Surrogate-model predictions

Task: estimate the ML-predicted r2SCAN+rVV10 result for α-Al(100) grown on cubic CaF$_{2}$(111) (remark: this method failed a lab check: work of separation).
Answer: work of separation 0.32 J/m²

Q: What does ML-predicted r2SCAN+rVV10 give for I4/mmm SrGa4(112) on Fm-3m LiF(100) (remark: this method failed a lab check: work of separation)?
A: The work of separation is 0.43 J/m².

Q: What does ML-predicted r2SCAN+rVV10 give for P63/mmc Be(0001) on R-3m RbErO2(0001) (remark: this method failed a lab check: work of separation)?
A: The work of separation is 0.42 J/m².

Task: estimate the ML-predicted r2SCAN+rVV10 result for marcasite-type CuSe$_{2}$(101) grown on tetragonal PrOCl(001) (remark: this method failed a lab check: work of separation).
Answer: work of separation 0.29 J/m²

Q: What does ML-predicted r2SCAN+rVV10 give for WC-type ZrTe(11$\bar{2}$0) grown on fcc Pt(111)?
A: The work of separation is 3.5 J/m².

Q: What does ML-predicted r2SCAN+rVV10 give for cubic ScPt$_{3}$(100) grown on hexagonal PtSn(10$\bar{1}$1)?
A: The work of separation is 3.06 J/m².

Task: estimate the ML-predicted r2SCAN+rVV10 result for Zr(0001)/InTaO$_{4}$(010) (remark: this method failed a lab check: a work of adhesion's change between two substrates).
Answer: work of separation 3.21 J/m²

Q: What does ML-predicted r2SCAN+rVV10 give for trigonal Ti$_{3}$O(0001) grown on orthorhombic TlI(010) (remark: this method failed a lab check: work of separation)?
A: The work of separation is 1.42 J/m².

Task: estimate the ML-predicted r2SCAN+rVV10 result for cubic ZrB$_{12}$(110) grown on monoclinic ZrSe$_{3}$(001) (remark: this method failed a lab check: work of separation).
Answer: work of separation 1.33 J/m²

Q: What does ML-predicted r2SCAN+rVV10 give for cubic SrZrO$_{3}$(100) grown on cubic ScPtSb(100)?
A: The work of separation is 1.31 J/m².

Q: What does ML-predicted r2SCAN+rVV10 give for hexagonal C(0001) grown on rhombohedral RbLaO$_{2}$(0001) (remark: this method failed a lab check: work of separation)?
A: The work of separation is 0.24 J/m².

Q: What does ML-predicted r2SCAN+rVV10 give for B2 TbMg(111) grown on β-NaN$_{3}$(01$\bar{1}$2) (remark: this method failed a lab check: work of separation)?
A: The work of separation is 1.2 J/m².